At the ML-r2SCAN level, Zn2Ni2Ir (C2/c) shows a volume of 12 Å3/atom.